Estimated by a model fitted to DFT

Task: estimate the ML-predicted HSE06 result for the nearest-neighbour pair of As substituting for Mo and substitutional Ta on the Mo site in 2H-MoS2 (space group P63/mmc).
Answer: binding energy (positive if they attract) (As_Mo(0) + Ta_Mo(-1) → As_Mo–Ta_Mo(-1)) 0.04 eV

Task: estimate the ML-estimated HSE06 result for the 1NN complex of the Nb_Be substitutional defect with the Ni_i defect in wurtzite BeO.
Answer: binding energy (positive if they attract) (between neutral defects) 1.41 eV

Q: What does estimated HSE06 give for the As-on-Hf substitution paired with an extra Cu atom between lattice sites at nearest-neighbour distance in monoclinic HfO2?
A: The neutral binding energy is 3.02 eV.

Task: estimate the ML-HSE06 result for the I_O-Ta_Ti complex in rutile TiO2.
Answer: energy released by the reaction I_O(+3) + Ta_Ti(+1) → I_O–Ta_Ti(+4) -0.14 eV

Task: estimate the ML-HSE06 result for interstitial O next to interstitial O in diamond-cubic Ge.
Answer: Fermi-level-dependent binding energy at mid-gap 0.6 eV

Task: estimate the ML-HSE06 result for the Hf-on-Sn substitution in the first coordination shell of an interstitial Cr atom in rutile SnO2 (space group P42/mnm).
Answer: reaction energy gain for Hf_Sn(0) + Cr_i(+3) → Hf_Sn–Cr_i(+3) 0.26 eV

Task: estimate the estimated HSE06 hybrid DFT result for a complex of germanium on the boron site and the vanadium interstitial in BN (space group F-43m).
Answer: binding energy of the complex (Ge<sub>B</sub><sup>1+</sup> + vanadium<sub>i</sub><sup>2+</sup> ⇌ (Ge<sub>B</sub>-vanadium<sub>i</sub>)<sup>3+</sup>, positive means attraction) -1.2 eV

Q: What does ML-HSE06 give for Ca on Zn's site next to interstitial H in wurtzite ZnO (space group P63mc)?
A: The complex binding energy, Ca_Zn(0) + H_i(+1) → Ca_Zn–H_i(+1) is 0.23 eV.

Q: What does surrogate HSE06 give for barium replacing a gallium atom next to barium at a gallium site in zinc-blende GaAs?
A: The pair binding energy (Ba_Ga(0) + Ba_Ga(0) → Ba_Ga–Ba_Ga(0)) is 0.61 eV.

Q: What does estimated HSE06 give for substitutional Ti on the Hf site and one P atom in place of a host O atom on neighbouring sites in HfZrO4 (space group Pc) (an ordered alloy)?
A: The binding energy (positive if they attract) (between neutral defects) is 0.78 eV.

Q: What does ML-estimated HSE06 give for the N_O-Be_i complex in rhombohedral LaAlO3?
A: The pair binding energy for a Fermi level at the valence band's top is -1 eV.

Task: estimate the ML-predicted HSE06 result for Sn in place of one Ga atom paired with a Mn atom at an interstitial site in wurtzite GaN.
Answer: binding energy (positive if they attract) (Sn_Ga(+1) + Mn_i(0) → Sn_Ga–Mn_i(+1)) 0 eV

Q: What does surrogate HSE06 give for a complex of an extra, interstitial cobalt atom and a copper interstitial in rock-salt MgO?
A: The binding energy (positive if they attract) (Co_i(+3) + Cu_i(+2) → Co_i–Cu_i(+5)) is -1.69 eV.

Task: estimate the ML-HSE06 result for N on O's site next to interstitial F in rutile GeO2.
Answer: binding energy associated with N_O(+4) + F_i(0) → N_O–F_i(+4) 2.23 eV

Q: What does ML-estimated HSE06 give for the nearest-neighbour pair of Ca at a site normally held by Zn and interstitial Zn in ZnTe (space group F-43m)?
A: The stabilization energy of the pair in Ca_Zn(0) + Zn_i(0) → Ca_Zn–Zn_i(0) is 0.23 eV.

Q: What does ML-HSE06 give for the V_Si-Mn_i pair in diamond cubic Si (space group Fd-3m)?
A: The pair binding energy for a Fermi level at the conduction band's bottom is 2.78 eV.

Q: What does ML-predicted HSE06 give for Mg in place of one Zn atom beside As at an In site in crystalline InGaZnO4, with Ga and Zn ordered in rows?
A: The energy lowering upon pairing, As_In(0) + Mg_Zn(0) → As_In–Mg_Zn(0) is 0.09 eV.

Q: What does surrogate HSE06 give for Ag on In's site next to Zr on In's site in bixbyite In2O3 (space group Ia-3)?
A: The pair binding energy for a Fermi level at mid-gap is 0.86 eV.

Q: What does ML-estimated HSE06 give for a complex of Se occupying one As site and Lu at a site normally held by In at nearest-neighbour separation in In0.5Ga0.5As, with In and Ga in alternate (001) planes (the real alloy is mostly random)?
A: The Fermi-level-dependent binding energy at the conduction band's bottom is 0.1 eV.

Q: What does ML-HSE06 hybrid DFT give for the carbon vacancy paired with an interstitial vanadium atom in 4H-SiC (space group P6_3mc)?
A: The binding energy (positive if they attract) (between neutral defects) is 3.89 eV.

Task: estimate the estimated HSE06 result for C on the N site next to a Zr_Si substitution in beta-Si3N4.
Answer: binding energy (positive if they attract) (between neutral defects) -0.44 eV

Task: estimate the ML-HSE06 result for F substituting for O paired with a Ni atom at an interstitial site in θ-Al2O3.
Answer: energy lowering upon pairing, F_O(+1) + Ni_i(+1) → F_O–Ni_i(+2) -0.51 eV

Q: What does ML-estimated HSE06 give for interstitial Fe with a single O atom replacing N as its nearest neighbour in wurtzite AlN (space group P63mc)?
A: The complex binding energy, O_N(+1) + Fe_i(0) → O_N–Fe_i(+1) is 0.3 eV.

Task: estimate the estimated HSE06 result for substitutional Sc on the Ga site next to a single Ga vacancy in monoclinic Ga2O3.
Answer: complex binding energy with E_F at the conduction band's bottom 0.17 eV

Task: estimate the surrogate HSE06 result for the Br_O substitutional defect next to Hf substituting for Si in α-quartz SiO2.
Answer: binding energy (positive if they attract) (between neutral defects) 0.71 eV

Q: What does ML-HSE06 give for a single Na atom replacing Sc adjacent to one Zr atom in place of a host Sc atom in bixbyite Sc2O3?
A: The binding energy associated with Na_Sc(-2) + Zr_Sc(+1) → Na_Sc–Zr_Sc(-1) is 0.64 eV.

Task: estimate the ML-estimated HSE06 result for a K atom at an interstitial site beside Au in place of one C atom in diamond (C).
Answer: binding energy associated with Au_C(0) + K_i(+1) → Au_C–K_i(+1) 1.62 eV

Task: estimate the ML-HSE06 result for the nearest-neighbour configuration of an extra K atom between lattice sites and substitutional Se on the O site in hexagonal La2O3.
Answer: pair binding energy (Se_O(+6) + K_i(+1) → Se_O–K_i(+7)) -0.53 eV

Q: What does ML-HSE06 give for the C_O-Cu_i pair in monoclinic ZrO2?
A: The pair binding energy at total charge 0 is 1.6 eV.

Task: estimate the ML-HSE06 result for the Sn_Cu-Ti_Cu pair in cuprite Cu2O.
Answer: energy lowering upon pairing, Sn_Cu(+1) + Ti_Cu(+1) → Sn_Cu–Ti_Cu(+2) -0.37 eV

Q: What does ML-predicted HSE06 give for the K-on-W substitution as a nearest neighbour of the Mn interstitial in 2H-WSe2?
A: The charge-conserving binding energy for K_W(-3) + Mn_i(+1) → K_W–Mn_i(-2) is 2.62 eV.

Q: What does ML-predicted HSE06 give for Ge on Ga's site next to interstitial Cu in zinc-blende GaP?
A: The neutral-state association energy is 1.12 eV.